Estimates for ideal, clean interfaces

crystal  functional  remark  work of separation [J/m2]
P4132 Mo3Al2C(110) on Pa-3 MgTe2(110)  ML-estimated r2SCAN+rVV10  this method failed a lab check: work of separation  2.38
TiO(001) [C2/m] deposited on Re(10-10) [P63/mmc]  ML-estimated r2SCAN+rVV10  -  3.6
AgScSe2(10-12) [P-3m1] deposited on Sr3Ti2O7(001) [I4/mmm]  ML-estimated r2SCAN+rVV10  -  1.04
Nb3Sn(100) [Pm-3n] deposited on Na(110) [Im-3m]  ML-estimated r2SCAN+rVV10  -  1.22